Machine-learned estimates follow: all values approximate what the named method would give, and none is a calculation or measurement. Some random noise has been added.

Property: relaxed work of separation; system: HfO2(001) (tetragonal zirconia structure) covered first with a sheet density of 9.4e14 O atoms per cm² and then with Rh(001) (remark: this method failed a lab check: a work of adhesion's change between two substrates); ML-r2SCAN+rVV10 value: 1.25 J/m2.
For substitutional N on the Si site at an interface site in the Sn/Si(110) stack (remark: an idealized interface), the best-site segregation energy (interface minus semiconductor interior) expected from ML-r2SCAN is -2.0 eV.
With the ML-r2SCAN functional, the work of separation after relaxation for Pd(111) in contact with ZnWO4(010) (wolframite structure) across an interface containing a sheet density of 1.4e15 F atoms per cm² (remark: not checked against measurements) works out to 0.1 J/m2.
This section concerns a single B interstitial adjacent to the Bi-on-Ge substitution in SiGe (F-43m), whose binding energy (energy released when two neutral defects form a neutral pair) in ML-HSE06 is 0.7 eV.
Checked the ML-HSE06 pairing energy (isolated neutral defects minus neutral pair, positive if bound) for the nearest-neighbour configuration of one Fe atom in an interstitial position and As substituting for Mo in bulk 2H-MoS2 and got 1.6 eV.
For the complex formed when Ag at an interstitial site joins the Sb2V cluster in germanium, we find the ML-HSE06 trap binding energy (last interstitial only, all species neutral, positive if trapped) to be about 3.2 eV.
The ML-HSE06 prediction for the defect binding energy (pair and separate parts all uncharged, positive means bound) of Li at an interstitial site immediately neighbouring the Ru_i defect in germanium is 0.9 eV.
In the case of As occupying one Si site placed at the Ti-on-SiGe(001) interface (remark: an idealized interface), the minimum segregation energy (interface minus semiconductor interior, at the most favourable site) from ML-r2SCAN is -1.44 eV.
Q: What is the ML-r2SCAN relaxed separation energy per unit area for the interface between NiAl(110) and HfSi2(101) (C49 structure) containing 1/3 ML of Al (remark: not checked against measurements)? A: 2.16 J/m².
With the ML-r2SCAN functional, the best-site segregation energy (interface minus semiconductor interior) for the B_i defect sitting between the WSi2 film and the Si(001) surface (remark: an idealized interface) works out to -3.33 eV.
The entry for a single Nb interstitial as a nearest neighbour of an extra Al atom between lattice sites in bulk hexagonal BN records the ML-HSE06 pair binding energy (neutral charge states, negative if unbound) as 2.5 eV.
Method: ML-r2SCAN; property: relaxed separation energy per unit area; structure: Au(001) on CuAl2-type Ta2B(101) with N at a dose of 7.7e14 cm^-2 trapped beneath the film (remark: not checked against measurements); value: 1.32 J/m2.
The predicted neutral-state binding energy for the Cu-on-Ga substitution and S at a site normally held by P on neighbouring sites in GaP, using ML-HSE06, is about 2.3 eV.
For germanium containing Mo on a host lattice site and F on the Ge sublattice as nearest neighbours, we find the ML-HSE06 complex binding energy (sum of the two neutral formation energies minus that of the neutral pair) to be 2.1 eV.
[ML-HSE06] The total cluster binding energy for a dopant-vacancy complex of composition TeSn2V in germanium (remark: all defects neutral) is 3.2 eV.
The ML-HSE06 number for the total binding energy of a dopant-vacancy complex of composition In2Ge2V in silicon (remark: all defects neutral) is about 4.6 eV.
Going by ML-r2SCAN+rVV10, the relaxed work of separation (impurity left on the energetically preferred surface) for V(110) on PbF2(111) (fluorite structure) with 8.9 H atoms per square nanometre where the two meet (remark: this method failed a lab check: a work of adhesion's change between two substrates) should be 1.41 J/m².
With the ML-r2SCAN+rVV10 functional, the work of separation after relaxation for the Cu(111)/orthorhombic perovskite-type NaTaO3(010) interface with F at an areal density of 12.3 nm^-2 (remark: this method failed a lab check: a work of adhesion's change between two substrates) works out to 0.9 J/m².
